Surrogate-model predictions

Calculations on the Ga_Zr-I_O associate in ZrHfO4 [Pc] (chemically ordered alloy) with surrogate HSE06 yield a complex binding energy for (Ga_Zr-I_O) (q = +7) formed from Ga_Zr (q = +1) + I_O (q = +5) + h⁺ (> 0 is attractive) of 2.45 eV.
Calculations on C on O's site next to W on Be's site in wurtzite BeO [P63mc] with estimated HSE06 yield a complex binding energy for neutral defects (> 0 is attractive) of 6.85 eV.
Calculations on the Li_Hf-H_i associate in o-HfO2 [Pca2_1] with estimated HSE06 yield a complex binding energy for (Li_Hf-H_i) (q = 0) formed from Li_Hf (q = -1) + H_i (q = +1) (> 0 is attractive) of 1.09 eV.
With ML-estimated HSE06, we obtain for the Ti_W-S_i associate in 2H-WS2 a complex binding energy for Fermi level in the middle of the gap (> 0 is attractive) of 0.48 eV.
Calculations on a complex of Ga on the Ge site and vanadium on the Ge site in zinc-blende SiGe (chemically ordered alloy) with ML-predicted HSE06 yield a complex binding energy for (Ga_Ge-vanadium_Ge) (q = 0) formed from Ga_Ge (q = -1) + vanadium_Ge (q = +1) (> 0 is attractive) of 0.33 eV.
With ML-estimated HSE06, we obtain for C on P's site next to interstitial Li in zinc-blende InP [F-43m] a complex binding energy for (C_P-Li_i) (q = 0) formed from C_P (q = -1) + Li_i (q = +1) (> 0 is attractive) of 0.41 eV.
With surrogate HSE06, we obtain for the As_Sn-V_O associate in rutile SnO2 [P4_2/mnm] a complex binding energy for (As_Sn-V_O) (q = +3) formed from As_Sn (q = +1) + V_O (q = +2) (> 0 is attractive) of -0.38 eV.
Calculations on the V_Zn-Cl_i associate in ZnO with estimated HSE06 yield a complex binding energy for (V_Zn-Cl_i) (q = 0) formed from V_Zn (q = -1) + Cl_i (q = +1) (> 0 is attractive) of 2.37 eV.
With ML-HSE06, we obtain for the Te_Si-Cr_i associate in 4H-SiC a complex binding energy for (Te_Si-Cr_i) (q = 0) formed from Te_Si (q = 0) + Cr_i (q = 0) (> 0 is attractive) of 1 eV.
Calculations on the Cu_Zn-N_Te associate in ZnTe with ML-HSE06 yield a complex binding energy for neutral defects (> 0 is attractive) of 0.08 eV.
With ML-HSE06, we obtain for the Ba_Zr-Mn_i associate in m-ZrO2 a complex binding energy for (Ba_Zr-Mn_i) (q = +3) formed from Ba_Zr (q = 0) + Mn_i (q = +3) (> 0 is attractive) of 0.95 eV.
With ML-estimated HSE06, we obtain for the Li_Al-V_Al associate in alpha-Al2O3 [R-3c] a complex binding energy for (Li_Al-V_Al) (q = -4) formed from Li_Al (q = -2) + V_Al (q = -2) (> 0 is attractive) of -0.89 eV.
Calculations on the Te_Ge-Ni_i associate in Ge with ML-predicted HSE06 yield a complex binding energy for neutral defects (> 0 is attractive) of -0.01 eV.
Calculations on Be on Si's site next to Ga on Si's site in beta-Si3N4 [P63/m] with estimated HSE06 yield a complex binding energy for (Be_Si-Ga_Si) (q = +1) formed from Be_Si (q = 0) + Ga_Si (q = 0) + h⁺ (> 0 is attractive) of 0.62 eV.
Calculations on the In_W-S_Se associate in 2H-WSe2 with ML-HSE06 yield a complex binding energy for (In_W-S_Se) (q = -2) formed from In_W (q = -2) + S_Se (q = 0) (> 0 is attractive) of 0.12 eV.
Calculations on As on N's site next to interstitial F in wurtzite GaN [P63mc] with ML-estimated HSE06 yield a complex binding energy for neutral defects (> 0 is attractive) of 0.71 eV.
Calculations on the As_N-In_Al associate in AlN with surrogate HSE06 yield a complex binding energy for Fermi level in the middle of the gap (> 0 is attractive) of -0.07 eV.
Calculations on the Mg_Si-O_i associate in α-quartz SiO2 [P3_221] with ML-predicted HSE06 yield a complex binding energy for (Mg_Si-O_i) (q = +1) formed from Mg_Si (q = +1) + O_i (q = 0) (> 0 is attractive) of 2.7 eV.
With ML-predicted HSE06, we obtain for the In_Si-Zr_Hf associate in HfSiO4 [I4_1/amd] a complex binding energy for (In_Si-Zr_Hf) (q = +1) formed from In_Si (q = +1) + Zr_Hf (q = 0) (> 0 is attractive) of 0.15 eV.
With ML-predicted HSE06, we obtain for the P_Mg-V_O associate in MgO a complex binding energy for (P_Mg-V_O) (q = -2) formed from P_Mg (q = -2) + V_O (q = 0) (> 0 is attractive) of 1.12 eV.
Calculations on the Mo_Ga-Nb_Ga associate in beta-Ga2O3 [C2/m] with ML-estimated HSE06 yield a complex binding energy for (Mo_Ga-Nb_Ga) (q = 0) formed from Mo_Ga (q = 0) + Nb_Ga (q = 0) (> 0 is attractive) of 0.15 eV.
With ML-estimated HSE06, we obtain for the H_i-H_i associate in α-quartz GeO2 [P3_121] a complex binding energy for neutral defects (> 0 is attractive) of 3.37 eV.
With estimated HSE06, we obtain for the Mg_C-Fe_i associate in C [Fd-3m] a complex binding energy for (Mg_C-Fe_i) (q = +2) formed from Mg_C (q = +1) + Fe_i (q = +1) (> 0 is attractive) of 3.16 eV.
With surrogate HSE06, we obtain for Be on Si's site next to interstitial Co in Si2N2O [Cmc21] a complex binding energy for Fermi level at the valence band maximum (> 0 is attractive) of 1.88 eV.
With estimated HSE06, we obtain for the V_O-Fe_i associate in hexagonal La2O3 a complex binding energy for (V_O-Fe_i) (q = -3) formed from V_O (q = -2) + Fe_i (q = -1) (> 0 is attractive) of 0.9 eV.
With surrogate HSE06, we obtain for Be on In's site next to Zn on In's site in bixbyite In2O3 [Ia-3] a complex binding energy for Fermi level in the middle of the gap (> 0 is attractive) of 0.45 eV.
Calculations on the Cu_In-F_As associate in CuAu-type GaInAs2 (chemically ordered alloy) with ML-HSE06 yield a complex binding energy for neutral defects (> 0 is attractive) of 2.34 eV.
With ML-predicted HSE06, we obtain for the Ga_La-V_O associate in rhombohedral perovskite AlLaO3 a complex binding energy for (Ga_La-V_O) (q = +2) formed from Ga_La (q = 0) + V_O (q = +2) (> 0 is attractive) of 0.65 eV.
Calculations on the Ge_Ga-C_i associate in GaP with estimated HSE06 yield a complex binding energy for (Ge_Ga-C_i) (q = 0) formed from Ge_Ga (q = +1) + C_i (q = -1) (> 0 is attractive) of 0.71 eV.
With ML-HSE06, we obtain for the Ga_As-Cl_i associate in GaAs a complex binding energy for (Ga_As-Cl_i) (q = -1) formed from Ga_As (q = -2) + Cl_i (q = +1) (> 0 is attractive) of 1.49 eV.